These calculated values have been blurred a little, so none is exact.

For substitutional Mn on the Ga or In site at the In₀.₅Ga₀.₅As/InP(001) heterointerface (1.43×10¹⁴ per cm²), the energy relative to the main interface site (in place of In, in the interior of InP) expected from approximate hybrid DFT (HSE06) is about 0.12 eV.
With approximate HSE06 + SOC, the hole barrier from the first layer into the second for an AlₓGa₁₋ₓSb (x = 0.0625)/AlSb heterostructure (substrate: GaSb(001)) is 0.53 eV.
For Ta migration by the interstitial mechanism in GeO2 (P3121, α-quartz, charge +2, unpaired electrons: 1) (remark: In r2SCAN a form with the displaced host atom further from the guest, or the host further rearranged, lies up to 0.3 eV below the lowest compact form), the migration barrier (along [0 0 1]) expected from approximate hybrid DFT (HSE06) is about 1.1 eV.
For the electron barrier from the lower sheet into the upper of Sb2Te3 on InSe, approximate r2SCAN+rVV10 with HSE06 band edges yields -0.6 eV.
Evaluating the upper bound on the migration barrier (in all three dimensions) for migration of the carbon interstitial in ordered zinc-blende In₀.₅Ga₀.₅As (2+ charge state) with approximate DFT (r2SCAN) gives about 2.5 eV.
Within approximate r2SCAN+rVV10 with HSE06 band edges, the valence offset (film less substrate) for an AgAlS₂(110) [I4̄2d]/BaTe₂(101) [I4/mcm] stack comes to -1.74 eV.
The entry for Si on B's site next to Si on B's site in BN (F-43m) records the approximate hybrid DFT (HSE06) binding energy (positive if they attract) (Si_B(+1) + Si_B(+1) → Si_B–Si_B(+2)) as -0.8 eV.
Approximate DFT (r2SCAN) predicts the lowest energy found relative to the nearest pair (charge -1, 4.41 Å apart) for the (F_O + C_O) complex in monoclinic Ga₂O₃ to be 0.8 eV.
Applied to Mg in place of Ge or Si at the interface of Si0.5Ge0.5 on Si(111) (1.95×10¹⁴ per cm²) (remark: the alloy is an ordered stand-in), approximate DFT (r2SCAN) gives the segregation energy (from the interior of Si0.5Ge0.5) as about 0.0 eV.
Note that the approximate HSE06 (VASP, unrelaxed, k points: 2) segregation energy from the bulk for a substitutional As dopant on the Si site with 7 Ti and 2 Si neighbours (site 3) in an amorphous Ti₀.₅₀(Si,Ge)0.50 contact layer on Si₀.₅Ge₀.₅ (sample 2) is -0.86 eV.
Approximate hybrid DFT (HSE06) predicts the transition level above valence band (0/-1) for the (Li_Ga + As_N) complex in α-GaN (remark: As_N–Li_Ga can rearrange into a lower defect) to be 1.7 eV.
